{"formula": "Ti4V35PdS12", "sg": "P2_1/m", "xc": "ML-r2SCAN", "remark": "without LO-TO splitting", "highest optical phonon frequency at Γ [cm-1]": 463}
{"formula": "glassy La0.61Si0.39OxNy (N/(N+O) = 0.35)", "xc": "ML-r2SCAN", "remark": "a learned potential made the glass", "estimated E_g including tail states [eV]": 2.9}
{"formula": "RhUS3 (010) surface", "sg": "Pnma", "xc": "ML-r2SCAN+rVV10", "electron work function [eV]": 5.2}
{"formula": "Zn3(VO4)2", "sg": "P2_1/c", "xc": "ML-r2SCAN", "effective mass of electrons [m_0]": 6}
{"formula": "ferroelectric orthorhombic HfO2 (100) on orthorhombic ZnGeN2 (010)", "xc": "ML-r2SCAN+rVV10 with HSE06 band edges", "VBO (film relative to the substrate) [eV]": -1.5}
{"formula": "NbTeSe4 (001) surface", "sg": "P2_1/c", "xc": "ML-r2SCAN+rVV10", "surface energy γ [J/m²]": 0.2}
{"formula": "Tm2LuTl3As6Se18", "sg": "P-1", "xc": "ML-r2SCAN+rVV10", "effective mass of holes [m_0]": 1.7}
{"formula": "Sr2Pd2BiSb", "sg": "P-6m2", "xc": "ML-HSE06", "estimated VBM–CBM gap [eV]": 0.0}